* β-Al₀.₇₅In₀.₅Ga₀.₇₅O₃–β-Ga₂O₃ heterointerface, strained to β-Al₁.₂₅In₀.₅Ga₀.₂₅O₃ (010): an ML model of a dielectric-dependent hybrid + spin-orbit coupling (remark: this method failed a lab check) conduction-band edge of the second layer above that of the first layer 0.0 eV